# Neural-network predictions for real and hypothetical materials (not first-principles results)

Formula, Symmetry, Method, r2SCAN band gap with spin-orbit coupling [eV]
Na5InSe4, Pbca, ML-r2SCAN+SOC, 2.2